None of the values below was calculated or measured; each is a machine-learned estimate of what the named method would yield. Some random noise has been added.

Within estimated r2SCAN, the interfacial work of separation for a layer of Ta(110) on a substrate of baddeleyite-type HfO2(001) with Cr at a coverage of 0.41 ML sandwiched between them (remark: not checked against measurements) comes to about 1.36 J/m².
Next is an interface holding O at a dose of 2.3e14 cm^-2 between Cu(001) and B-ended aluminium diboride-type TaB2(0001) (remark: this method has passed no lab check, and failed one on pairs that react), where estimated r2SCAN+rVV10 puts the relaxed work of separation (cost per unit area of detaching the film, with the impurity on the more favourable face) at 2.51 J/m2.
Here the interfacial work of separation for the Rh(111)/TiO2(101) (rutile structure) interface after the addition of an amount of S equivalent to 0.40 ML (remark: not checked against measurements) is given by estimated r2SCAN as 0.07 J/m2.
The interfacial work of separation that estimated r2SCAN assigns to PdCoO2(01-12) (delafossite structure) covered first with an amount of O equivalent to 0.92 ML and then with Ag(111) (remark: not checked against measurements) is 1.0 J/m2.
For Cu(111) deposited over 8.8 N atoms per square nanometre on Ru-ended caesium chloride-type RuSi(111) (remark: this method has passed no lab check, and failed one on pairs that react), we find the estimated r2SCAN+rVV10 relaxed interfacial work of separation to be 2.22 J/m2.
Checked the estimated r2SCAN+rVV10 relaxed work of separation for Ir(111) deposited over a sheet density of 1.2e15 Mn atoms per cm² on spinel-type ZnGa2O4(001) (remark: this method failed a lab check: a work of adhesion's change between two substrates) and got 2.75 J/m².
For the Al(001)/corundum-type Al2O3(0001) junction incorporating 0.17 ML of F (remark: this method failed a lab check: a work of adhesion's change between two substrates), the relaxed separation work at the estimated r2SCAN+rVV10 level of theory is 1.1 J/m².
We report the estimated r2SCAN work of separation after relaxation for a film of Nb(110) on NbO(110) (niobium monoxide structure) with O at 0.38 monolayer coverage at the interface (remark: not checked against measurements) as 2.74 J/m².
Estimated r2SCAN puts the work of separation for W(110)/polar orthorhombic hafnia-type HfO2(110) with 6.8 atoms of O per square nanometre between film and substrate (remark: not checked against measurements) at 1.3 J/m².
Using estimated r2SCAN+rVV10, we find that the relaxed adhesion energy (work per area to split the interface, minimized over which surface keeps the impurity) for the In(101)/Al-ended aluminium diboride-type AlB2(0001) junction incorporating H at 5.7 atoms per nm² (remark: this method has passed no lab check, and failed one on pairs that react) is 0.49 J/m².
The estimated r2SCAN+rVV10 number for the work of separation of the Ni(111)/N-ended ε-Fe2N-type Ta2N(11-21) boundary decorated with H at an areal density of 10.8 nm^-2 (remark: this method has passed no lab check, and failed one on pairs that react) is 1.9 J/m2.
Going by estimated r2SCAN+rVV10, the work of separation after relaxation for Sn(100) bonded to Co-ended FeSi-type CoSi(111) with 13.6 N atoms per square nanometre in between (remark: this method has passed no lab check, and failed one on pairs that react) should be 1.3 J/m².
Estimated r2SCAN+rVV10 relaxed separation work for a film of Al(001) on cubic perovskite-type SrVO3(110) with 1.3e15 B atoms per square centimetre at the interface (remark: this method has passed no lab check, and failed one on pairs that react): 1.5 J/m².
